Output of a DFT surrogate for materials that may not exist (not simulated directly):

formula	space group	theory	result
Cu3Hf2	P1	ML-r2SCAN	plasma energy ħω_p 2.71 eV
Y6Ga2Zn	Immm	ML-r2SCAN	plasma energy ħω_p 1.40 eV
Ga₆MgZn₆	Pmma	ML-r2SCAN	plasma energy ħω_p 6.90 eV
N₂Re₃Ta	P-6m2	ML-r2SCAN, from the Fermi surface	average Drude plasma frequency 4.48 eV
CoLaZn₂Zr	I-4m2	ML-r2SCAN	plasma energy ħω_p 2.76 eV
AgIr₂Pt	I-4m2	ML-r2SCAN	plasma energy ħω_p 5.05 eV
Ta2MoWO7	F222	ML-r2SCAN	plasma energy ħω_p 1.25 eV
YAgInSn	Pmmm	ML-r2SCAN	plasma energy ħω_p 5.59 eV